These calculated values have been blurred a little, so none is exact.

According to approximate HSE06 hybrid DFT, the (+3/+2) triple donor level above the valence band for a carbon dopant on an aluminum site neighboring an oxygen interstitial in alpha-alumina (R-3c) (remark: the host may rearrange around C_Al–O_i(+3)) equals 0.1 eV.
If you need the partitioning energy (bulk Si$_{0.5}$Ge$_{0.5}$ minus bulk Si) for B replacing Ge or Si at the interface between Si$_{0.5}$Ge$_{0.5}$ and the Si(001) substrate (areal density 1.69 × 10¹⁴ cm⁻²) (remark: the alloy is an ordered stand-in), approximate HSE06 hybrid DFT gives -0.12 eV.
With exchange and correlation described by approximate r2SCAN (VASP, unrelaxed, spin orbit: False), the electron barrier height shift for In substituting for Ge in the amorphous Ti$_{0.50}$(Si,Ge)0.50 contact film on Si$_{0.5}$Ge$_{0.5}$ (site 11 with 4 Ti, 2 Ge and 1 Si neighbors, wide sample 4) is -0.01 eV.
Checked the approximate HSE06 hybrid DFT (+1/0) donor level above the valence band for Ag on Zn's site next to interstitial H in wurtzite ZnO (P63mc) and got 0.68 eV.
Question: For Se replacing Ge or Si at the interface between Si$_{0.75}$Ge$_{0.25}$ and the Si(001) substrate (areal density 1.69 × 10¹⁴ cm⁻²) (remark: the alloy is an ordered stand-in), what is the dopant energy at the interface relative to that in bulk Si$_{0.75}$Ge$_{0.25}$ in approximate r2SCAN meta-GGA? Answer: about 0.0 eV.
Method: approximate HSE06 hybrid DFT; property: binding energy for Ti$_\text{Hf}^{-2}$ + Va$_\text{O}^{0}$ → (Ti$_\text{Hf}$–Va$_\text{O}$)$^{-2}$ (isolated defects minus complex); structure: Ti on Hf's site next to a vacancy of O in HfSiO4 (I41/amd); value: about 1.12 eV.
For the segregation energy E$_{seg}$ from the bulk for substitutional Ga on Si site 2 (1 Ti and 4 Si neighbors) in layer 2 of the a-Ti$_{0.50}$Si$_{0.50}$/Si interface (sample 7), the approximate r2SCAN (VASP, relaxed) value is about -0.9 eV.
For the mean segregation energy ΔE$_{seg}$ per point defect for a (11-22) boundary between ruthenium grains with interstitial carbon impurities in cavities 2 and 3, the approximate r2SCAN (Ansatz, on a learned potential's structure, mesh ang: 32) value is -1.3 eV.
Approximate r2SCAN+rVV10 with HSE06 band edges predicts the band offset CBM(Ga$_{2}$O$_{3}$) − CBM(CdS) for R-3c Ga2O3(0001) on P63mc CdS(0001)A to be 1.28 eV.
The entry for Te in place of As or P at the interface of In0.5Ga0.5As on InP(001) (1.43×10¹⁴ per cm²) records the approximate r2SCAN meta-GGA dopant energy at the interface relative to that in bulk InP as about -0.2 eV.
The value we adopt for the approximate r2SCAN meta-GGA ΔE for solute transfer (bulk In$_{0.5}$Ga$_{0.5}$P → bulk In$_{0.5}$Al$_{0.5}$P) of As substituting for P at the In$_{0.5}$Al$_{0.5}$P/In$_{0.5}$Ga$_{0.5}$P(001) heterointerface (areal density 1.55 × 10¹⁴ cm⁻²) is 0.01 eV.
Our approximate r2SCAN+rVV10 estimate of the W$_{sep}$ for the 1T'-MoTe$_{2}$(001)/FeB-type ZrGe(001) interface is about 0.38 J/m².
The approximate r2SCAN meta-GGA prediction for the mean segregation energy ΔE$_{seg}$ per point defect of a Σ19(116) grain boundary in Cu with O in hole 2 and C in hole 3 and S for its roomy atom is about -0.64 eV.
For a hafnium dopant on an aluminum site neighboring a vacant aluminum site in wurtzite aluminum nitride, the approximate HSE06 hybrid DFT (0/-1) acceptor level above the valence band is 1.61 eV.
In the approximate HSE06 hybrid DFT description of Al on Hf's site next to Sr on Hf's site in monoclinic HfO2 (P21/c) (remark: the host may rearrange around Al_Hf–Sr_Hf(+1); a lower state of Al_Hf–Sr_Hf(+1) may be missing; the host may rearrange around Al_Hf–Sr_Hf(0)), the (+1/0) donor level above the valence band is about 0.4 eV.
